Estimated by a model fitted to DFT

1. sapphire (Al2O3), Te on the O sublattice and Si occupying one Al site side by side: surrogate HSE06 reaction energy gain for Si_Al(-2) + Te_O(0) → Si_Al–Te_O(-2) 1.41 eV
2. diamond, Sn in place of one C atom beside Pt replacing a C atom: surrogate HSE06 (remark: shallow levels aren't counted) 0/-1 level relative to the VBM 3.23 eV
3. wurtzite AlN, Si_N-V_N pair: estimated HSE06 (remark: shallow levels aren't counted) +1/0 thermodynamic level (from VBM) 2.12 eV
4. beta-Si3N4, nearest-neighbour configuration of K at a site normally held by Si and a single B atom replacing Si: ML-predicted HSE06 defect-pair binding energy for B_Si(-1) + K_Si(-3) → B_Si–K_Si(-4) -0.96 eV
5. zinc-blende GaAs, Na_i defect paired with substitutional Mg on the Ga site at nearest-neighbour distance: ML-predicted HSE06 stabilization energy of the pair in Mg_Ga(-1) + Na_i(+1) → Mg_Ga–Na_i(0) 0.39 eV
6. monoclinic Ga2O3, F_O-Sc_Ga pair: ML-predicted HSE06 binding energy at E_F = the host's own trapped hole's level 0.08 eV
7. monoclinic HfO2, Fe_i-Ni_i pair: estimated HSE06 binding energy associated with Fe_i(0) + Ni_i(0) → Fe_i–Ni_i(0) 0.47 eV
8. quartz (SiO2) [P3221], Y_Si-F_i complex: ML-HSE06 reaction energy gain for Y_Si(0) + F_i(0) → Y_Si–F_i(0) 1.78 eV